Surrogate-model predictions

According to estimated r2SCAN+rVV10, tetragonal V3S(110) on cubic RbHgF3(100) (remark: this method failed a lab check: work of separation) has a work of separation of 3.8 J/m².
At the estimated r2SCAN+rVV10 level, cubic TmAu(100) on cubic Po(100) shows a work of separation of 2.2 J/m².
At the estimated r2SCAN+rVV10 level, Pm-3m ZrRu(110) on P-4m2 InGaP2(112) [zincblende (110)] (remark: this method failed a lab check: work of separation) shows a work of separation of 2.8 J/m².
According to estimated r2SCAN+rVV10, cubic Ni(100) on cubic CoGa(110) has a work of separation of 4 J/m².